## Sb-Te-Se glass (32 at.% Te and 23 at.% Se, balance Sb)
ML-r2SCAN+rVV10 results
remark: a learned potential made the glass
formation energy: -0.05 eV/atom